## Pm-3m HoHg(110) on P21/c SrBiO3(010), fit 2
ML-r2SCAN+rVV10 with HSE06 band edges results
remark: this method failed a lab check; 4f levels left out
n-type Schottky barrier: -0.20 eV

## orthorhombic Ru2Si(100)/tetragonal Ba4Sb2O(001) interface
ML-r2SCAN+rVV10 with HSE06 band edges results
remark: this method failed a lab check
n-type Schottky barrier: 0.23 eV

## cubic CoSi2(110)/rhombohedral Al2O3(0001) interface
ML-r2SCAN+rVV10 with HSE06 band edges results
remark: this method failed a lab check
n-type Schottky barrier: 4.80 eV

## bcc Mo(100)/orthorhombic KNbO3(100) interface
ML-r2SCAN+rVV10 with HSE06 band edges results
remark: this method failed a lab check
n-type Schottky barrier: 0.00 eV

## rutile IrO2(110)/orthorhombic BaCO3(101) interface
ML-r2SCAN+rVV10 with HSE06 band edges results
remark: this method failed a lab check
n-type Schottky barrier: 3.81 eV

## cubic LaRu2(110)/cubic NaCl(100) interface
ML-r2SCAN+rVV10 with HSE06 band edges results
remark: this method failed a lab check
n-type Schottky barrier: 1.55 eV

## orthorhombic Cu3Ge(100)/tetragonal BiOBr(001) interface
ML-r2SCAN+rVV10 with HSE06 band edges results
remark: this method failed a lab check
n-type Schottky barrier: -0.32 eV

## tetragonal Mo5Si3(100)/tetragonal NiF2(100) interface
ML-r2SCAN+rVV10 with HSE06 band edges results
remark: this method failed a lab check
n-type Schottky barrier: 2.51 eV

## hexagonal Zr(10-11)/orthorhombic Zn2SnO4(010) [spinel (110)] interface
ML-r2SCAN+rVV10 with HSE06 band edges results
remark: this method failed a lab check
n-type Schottky barrier: -0.22 eV

## β′-TaRu(110)/rhombohedral RbSmSe2(10-14) interface
ML-r2SCAN+rVV10 with HSE06 band edges results
remark: this method failed a lab check; 4f levels left out
n-type Schottky barrier: 0.47 eV

## Fm-3m ErAs(100) on I-43m Li3NbO4(100)
ML-r2SCAN+rVV10 with HSE06 band edges results
remark: this method failed a lab check; 4f levels left out
n-type Schottky barrier: 1.17 eV

## Fm-3m Ni(100) on R-3 CaSnF6(01-12), fit 3
ML-r2SCAN+rVV10 with HSE06 band edges results
remark: this method failed a lab check
n-type Schottky barrier: 1.19 eV

## cubic CoSi(111)/orthorhombic ZnGeN2(010) interface
ML-r2SCAN+rVV10 with HSE06 band edges results
remark: this method failed a lab check
n-type Schottky barrier: 1.15 eV

## P6/mmm ThIr5(0001) on F-43m BN(111)A, fit 2
ML-r2SCAN+rVV10 with HSE06 band edges results
remark: this method failed a lab check
n-type Schottky barrier: 3.55 eV

## fcc Cu(111)/tetragonal CsAuCl3(001) interface
ML-r2SCAN+rVV10 with HSE06 band edges results
remark: this method failed a lab check
n-type Schottky barrier: 0.09 eV

## cubic VN(100)/cubic NaCl(100) interface
ML-r2SCAN+rVV10 with HSE06 band edges results
remark: this method failed a lab check
n-type Schottky barrier: 2.40 eV